ML estimates

A (001)-oriented surface of tetragonal La2Hf2O5Se2 [I4/mmm] was studied in ML-r²SCAN, where its VBM depth below vacuum equals 6.49 eV.
Within ML-r2SCAN+rVV10, a (100)-oriented surface of monoclinic Rb3AlS3 [C2/m] is found to have a VBM depth below vacuum of 3.62 eV.
A (010)-oriented surface of orthorhombic Bi2Si7C5N4F2 [Cmc2_1] was studied in ML-r²SCAN, where its VBM depth below vacuum equals 5.65 eV.
Within ML-r²SCAN, a (010)-oriented surface of monoclinic Lu2Se2S [C2/m] is found to have a VBM depth below vacuum of 5.55 eV.
A (011)-oriented surface of monoclinic Cu23HgAs7PoS32 [Cm] was studied in ML-r2SCAN+rVV10, where its VBM depth below vacuum equals 5.06 eV.
The (112) surface of HfZrRu4Si2 [P4/mmm] was studied in ML-r²SCAN, where its VBM depth below vacuum equals 4.09 eV.
Within ML-r2SCAN+rVV10, a (101)-oriented surface of triclinic Rb2K2GeO4 [P-1] is found to have a VBM depth below vacuum of 3.11 eV.
The (10-11) surface of BaMg2As2 [P-3m1] was studied in ML-r2SCAN+rVV10, where its VBM depth below vacuum equals 3.78 eV.
A (201)-oriented surface of orthorhombic Ca9As2S6 [Pnma] was studied in ML-r²SCAN, where its VBM depth below vacuum equals 3.44 eV.
The (001) surface of C6H16N6O6 [P21/c] was studied in ML-r2SCAN+rVV10, where its VBM depth below vacuum equals 6.04 eV.
A (010)-oriented surface of monoclinic Sr3Rh2(AsO4)4 [P2_1/c] was studied in ML-r²SCAN, where its VBM depth below vacuum equals 5.06 eV.
A (102)-oriented surface of monoclinic PrAgSe2 [P2_1/c] was studied in ML-r2SCAN+rVV10 (remark: 4f levels left out), where its VBM depth below vacuum equals 5.11 eV.